Approximate values: calculated results with some random noise added.

In the case of the C-on-As substitutional defect at the interface of Al0.5Ga0.5As on (001)-oriented GaAs (1.56×10¹⁴ per cm²), the impurity segregation energy (interface minus bulk GaAs) from approximate r2SCAN is about -0.2 eV.
When H as an interstitial at the interface of AlAs on GaAs(001) (1.56×10¹⁴ per cm²) (remark: a nearly equal site gives another shift) is treated with approximate r2SCAN, the impurity segregation energy (interface minus bulk GaAs) is about -0.07 eV.
As for B_Ge at the GaAs/Ge(001) heterointerface (1.55×10¹⁴ per cm²), the segregation energy relative to bulk germanium with approximate HSE06 comes out at about -0.1 eV.
If approximate r2SCAN is used for sulfur occupying Ge or Si lattice sites at the interface of Si0.5Ge0.5 on (111)-oriented silicon (1.95×10¹⁴ per cm²) (remark: the alloy is an ordered stand-in), the resulting impurity segregation energy (interface minus bulk Si0.5Ge0.5) is about -0.20 eV.
We consider Sb in place of As or P at the interface of In0.5Al0.5As on InP(001) (1.43×10¹⁴ per cm²), for which the approximate HSE06 impurity segregation energy (interface minus bulk InP) is about -0.08 eV.
Going by approximate HSE06, the impurity segregation energy (interface minus bulk GaN) for the P-on-N substitutional defect at the interface of In0.25Ga0.75N on (0001)-oriented GaN (2.85×10¹⁴ per cm²) should be about -0.41 eV.
For reference, the approximate r2SCAN impurity segregation energy (interface minus bulk In0.5Ga0.5As) for the Se-on-As or Se-on-P substitutional defect at the interface of In0.5Ga0.5As on (001) InP (0.72×10¹⁴ per cm²) is 0.05 eV.
For reference, the approximate r2SCAN impurity segregation energy (interface minus bulk GaN) for the Si-on-Al or Si-on-Ga substitutional defect at the interface of AlN on (0001) GaN (0.71×10¹⁴ per cm²) is about 0.35 eV.
The entry for the Si0.5Ge0.5/Si(110) heterojunction with Na incorporated interstitially at the interface (1.19×10¹⁴ per cm²) (remark: the alloy is an ordered stand-in) records the approximate HSE06 segregation energy relative to bulk silicon as about -0.2 eV.
Property: segregation energy relative to bulk germanium; system: S_Ge or S_Si at the Si0.5Ge0.5/Ge(001) heterointerface (1.55×10¹⁴ per cm²) (remark: the alloy is an ordered stand-in); approximate HSE06 value: about -0.22 eV.
Method: approximate r2SCAN; property: impurity segregation energy (interface minus bulk GaAs); structure: Sb in place of As at the interface of AlAs on GaAs(001) (1.56×10¹⁴ per cm²); value: about 0.04 eV.
Estimated impurity segregation energy (interface minus bulk In0.5Ga0.5P) for the Cd-on-Ga or Cd-on-In substitutional defect at the interface of In0.5Ga0.5P on (001) GaAs (0.78×10¹⁴ per cm²) (approximate r2SCAN): -0.1 eV.
